Surrogate-model predictions

| formula | space group | case | theory | remark | E_C − ε(0/-1) [eV] |
|---|---|---|---|---|---|
| α-quartz SiO2 | P3221 | B in place of one Si atom paired with Fe at a Si site | ML-predicted HSE06 | shallow levels aren't counted | 5.49 |